Machine-learning estimates, not calculations

{"formula": "Fm-3m Pd(100) on Ibam SiS2(100)", "xc": "ML-estimated r²SCAN+rVV10", "remark": "this method failed a lab check: work of separation", "work of separation [J/m²]": 1.44}
{"formula": "Ca(111)–TiAl-terminated Ti3AlC(001) (antiperovskite structure) interface", "xc": "ML-estimated r²SCAN+rVV10", "remark": "this method has passed no lab check, and failed one on pairs that react", "work of separation [J/m²]": 1.54}
{"formula": "TiAl(101)–In2O3(110) (bixbyite structure) interface", "xc": "ML-estimated r²SCAN+rVV10", "remark": "this method failed a lab check: a work of adhesion's change between two substrates", "work of separation [J/m²]": 2.96}
{"formula": "tetragonal MoO2(100)/cubic InSb(100) interface", "xc": "ML-estimated r²SCAN+rVV10", "remark": "this method failed a lab check: work of separation", "work of separation [J/m²]": 0.48}
{"formula": "hexagonal NbB2(0001)/cubic ThN(100) interface", "xc": "ML-estimated r²SCAN+rVV10", "work of separation [J/m²]": 3.43}
{"formula": "AlB2-type ThNi2(10-11)/C15 PrMg2(110) interface", "xc": "ML-estimated r²SCAN+rVV10", "work of separation [J/m²]": 2.46}
{"formula": "CsCl-type HoHg(100)/orthorhombic SiSe2(110) interface", "xc": "ML-estimated r²SCAN+rVV10", "remark": "this method failed a lab check: work of separation", "work of separation [J/m²]": 2.44}
{"formula": "hexagonal ZrB2(0001)/fcc Pd(110) interface", "xc": "ML-estimated r²SCAN+rVV10", "work of separation [J/m²]": 5.44}
{"formula": "orthorhombic Sr2Sn(001)/orthorhombic Bi2TeO6(110) interface", "xc": "ML-estimated r²SCAN+rVV10", "work of separation [J/m²]": 2.55}
{"formula": "orthorhombic SrRuO3(100)/orthorhombic P(010) interface", "xc": "ML-estimated r²SCAN+rVV10", "remark": "this method failed a lab check: work of separation", "work of separation [J/m²]": 0.84}
{"formula": "trigonal SrMg2Sb2(0001)/tetragonal Ba2ZnN2(001) interface", "xc": "ML-estimated r²SCAN+rVV10", "work of separation [J/m²]": 1.15}
{"formula": "P4mm BaTiO3(100) on R-3m BaGeF6(11-20)", "xc": "ML-estimated r²SCAN+rVV10", "work of separation [J/m²]": 0.64}